- ordered Mg0.5Zn0.5HgSeO in I-4, #82: ML-HSE06 high-frequency dielectric constant 6.6